Machine-learning estimates, not calculations

When an orthorhombic GeAsSe(001)/cubic CaO(100) junction is calculated with ML-predicted r2SCAN+rVV10, the work of separation is 0.4 J/m².

When P6/mmm ZrB2(0001) on Cmcm Hf3AlN(021) is calculated with ML-predicted r2SCAN+rVV10, the work of separation is 6.5 J/m².